These calculated values have been blurred a little, so none is exact.

Based on approximate DFT (r2SCAN), the energy of the highest saddle point for an impurity jump for F migration by the vacancy mechanism in ZrO2 (P42/nmc, tetragonal, on O's site, paired with a vacancy of O, charge +1) (remark: At the highest saddle the closed shell isn't the lowest electronic state) is estimated at 2.1 eV.
We report the approximate HSE06 + SOC valence band offset of Cd0.9375Mg0.0625S0.875Te0.125 with respect to Zn0.1875Cd0.8125S0.375Se0.625 for the Cd0.9375Mg0.0625S0.875Te0.125–Zn0.1875Cd0.8125S0.375Se0.625 heterointerface, coherently strained to (001)-oriented ZnS0.125Te0.875 as 0.05 eV.
Note that the approximate DFT (r2SCAN) (+1/+2) double donor level above the valence band for the As(Si)-S(C) complex in 4H-silicon carbide (P6_3mc) is about 1.48 eV.
Using approximate r²SCAN+rVV10 with HSE06 band edges, we find that the valence band offset of CuCl with respect to HoN for the cubic CuCl(100)/rock-salt HoN(100) heterointerface (remark: 4f levels left out) is about -0.97 eV.
At the approximate DFT (r2SCAN) level, the E_seg (relative to bulk In0.25Ga0.75N) for Sb in place of N at the interface of In0.25Ga0.75N on GaN(0001) (2.85×10¹⁴ per cm²) is about -0.1 eV.
Density functional theory with approximate DFT (r2SCAN) puts the energy barrier for three-dimensional migration for Co migration by the interstitial mechanism in MgO (Fm-3m, rock-salt, charge 0, unpaired electrons: 1) at about 0.19 eV.
At the approximate HSE06 + SOC level, the valence band offset of AlAs0.1875Sb0.8125 with respect to GaSb for AlAs0.1875Sb0.8125/GaSb on GaSb(001) is -0.36 eV.
For the E_bind (Mg(Si) (q = -2) + Mg(Si) (q = -2) -> (Mg(Si)-Mg(Si)) (q = -4), > 0 is attractive) for the Mg(Si)-Mg(Si) complex in 4H-silicon carbide (remark: Mg_Si–Mg_Si(-4) may not be converged; Mg_Si–Mg_Si can rearrange into a lower defect), the approximate hybrid DFT (HSE06) value is about -1.86 eV.
The (-3/-1) transition level above the valence band obtained with approximate PBE0 for the Ba(Hf)-Y(Hf) complex in monoclinic hafnia (remark: Ba_Hf–Y_Hf(-1) has rearranged away from the named sites; the host may rearrange around Ba_Hf–Y_Hf(-1)) is about 2.2 eV.
The approximate r²SCAN with HSE06 band edges prediction for the barrier height ΦBp of the NiAs/Ga2AsP(001) interface (remark: this method failed a lab check: a barrier's change between two contacts on one III–V crystal; this method failed a lab check: a barrier's change between two nitrides or other such compounds on Si or Ge) is 0.5 eV.
At the approximate hybrid DFT (HSE06) level, the E_bind (neutral pair from neutral constituents, > 0 is attractive) for the Ag(Zn)-F(O) complex in B4 zinc(II) oxide is about 2.35 eV.
Next is magnesium occupying Ge or Si lattice sites at the interface of germanium on (001)-oriented silicon (sheet concentration of 1.69×10¹⁴ atoms/cm²), where approximate hybrid DFT (HSE06) puts the E(Si site, interior of Si) − E(main interface site) at 0.95 eV.
We report the approximate hybrid DFT (HSE06) energy barrier for three-dimensional migration for diffusion of aluminum-site zirconium via aluminum vacancies in aluminum oxide (R-3c, corundum, -2 charge state) as about 1.9 eV.
The value we adopt for the approximate r²SCAN+rVV10 with HSE06 band edges valence band offset of Zn3P2 with respect to CuGaSe2 of P42/nmc Zn3P2(100) on I-42d CuGaSe2(110) is about 0.00 eV.
